Estimates, from a fitted model

# ML-estimated incompressibility [GPa]; ML-estimated thermal conductivity λ [W/(cm K)]; ML-estimated Debye temperature [K]; ML-estimated average volume per atom [Å³/atom]; ML-estimated Young's modulus [GPa]
Li0.6Sn2As0.24P1.76 = 45.1, 0.0229, 290, 24.3, 64
Ir0.9Rh0.1 (No. 225) = 339, 1.26, 410, 14.06, 508
Cu3Ag2C3SeS9 = 32.6, 0.0065, 210, 19.72, 32.3
NdTiPO6 = 120, 0.0287, 500, 12.34, 159
TiNi2O4 (No. 62) = 175, 0.0473, 570, 10.30, 199
NaH6ClO2 (No. 15) = 18.8, 0.0191, 340, 10.97, 26.6
Cs4MnO3 = 27.7, 0.0084, 150, 26.9, 27.3
Zr2.86N3.59O0.41 = 219, 0.054, 570, 11.52, 307